Estimated by a model fitted to DFT

{"compound": "monoclinic HfO2", "space_group": "P21/c", "system": "nearest-neighbour pair of I at a site normally held by O and an interstitial F atom", "method": "ML-estimated HSE06", "binding energy of the pair in charge state +2 [eV]": 2.09}
{"compound": "α-Al2O3", "system": "Li interstitial next to an extra, interstitial Ni atom", "method": "ML-predicted HSE06", "energy released by the reaction Li_i(-1) + Ni_i(0) → Li_i–Ni_i(-1) [eV]": 1.14}
{"compound": "4H-SiC", "system": "Ti in place of one Si atom next to interstitial Be", "method": "ML-HSE06", "binding energy associated with Ti_Si(0) + Be_i(0) → Ti_Si–Be_i(0) [eV]": 0.79}
{"compound": "wurtzite GaN", "system": "Ag on Ga's site next to interstitial Li", "method": "ML-predicted HSE06", "binding energy of the complex formed via Ag_Ga(0) + Li_i(+1) → Ag_Ga–Li_i(+1) [eV]": 0.38}
{"compound": "zinc-blende SiGe", "system": "Al on Ge's site next to a vacancy of Ge, an ordered alloy", "method": "estimated HSE06", "fixed-charge binding energy (q = -1) [eV]": 0.43}
{"compound": "bixbyite In2O3", "system": "complex of a Li_In substitution and a K atom at an interstitial site", "method": "ML-HSE06", "binding energy (positive if they attract) (Fermi level at the host's own trapped hole's level) [eV]": 0.3}
{"compound": "wurtzite AlN", "system": "W_Al-H_i complex", "method": "ML-HSE06", "binding energy (positive if they attract) (W_Al(-1) + H_i(-1) → W_Al–H_i(-2)) [eV]": 0.29}
{"compound": "Hf0.5Zr0.5O2 in hafnia's polar orthorhombic form, with Hf and Zr in alternate (001) planes", "system": "O on the Zr sublattice and La at a site normally held by Zr side by side", "method": "ML-estimated HSE06", "fixed-charge binding energy (q = -2) [eV]": 0.66}
{"compound": "silicon", "system": "N on Si's site next to interstitial Fe", "method": "ML-predicted HSE06", "binding energy with pair and constituents neutral [eV]": 1.31}
{"compound": "beta-Ga2O3", "space_group": "C2/m", "system": "B on Ga's site next to N on O's site", "method": "surrogate HSE06", "binding energy for B_Ga(0) + N_O(+4) → B_Ga–N_O(+4) [eV]": 1.21}